Estimates for ideal, clean interfaces

CaTi2O4(001) [Cmcm] on an AlGaN2(010) [Pmc21] [wurtzite (10-10)] substrate
functional: surrogate r²SCAN+rVV10
remark: this method failed a lab check: work of separation
ideal work of separation: 2.6 J/m²

LaTe(100) [Fm-3m] on a TiSb2(101) [I4/mcm] substrate
functional: surrogate r²SCAN+rVV10
ideal work of separation: 1.2 J/m²

AlInN2(100) [Pmc21] [wurtzite (11-20)] on a SiS2(110) [Ibam] substrate
functional: surrogate r²SCAN+rVV10
ideal work of separation: 0.3 J/m²

R-3m MoB2(01-12) on C2/m Pt3Si(11-1)
functional: surrogate r²SCAN+rVV10
ideal work of separation: 3.6 J/m²

HoRh(111) [Pm-3m] on a BN(0001) [P63/mmc] substrate
functional: surrogate r²SCAN+rVV10
remark: this method failed a lab check: work of separation
ideal work of separation: 0.7 J/m²

Pt(111) [Fm-3m] on a ScB2(11-20) [P6/mmm] substrate
functional: surrogate r²SCAN+rVV10
ideal work of separation: 5.3 J/m²

Mn2Au(001) [I4/mmm] on a Pr2O2Se(01-11) [P-3m1] substrate
functional: surrogate r²SCAN+rVV10
remark: this method failed a lab check: work of separation
ideal work of separation: 1.4 J/m²

GaP(110) [F-43m] on a LiO(11-20) [P63/mmc] substrate
functional: surrogate r²SCAN+rVV10
ideal work of separation: 0.8 J/m²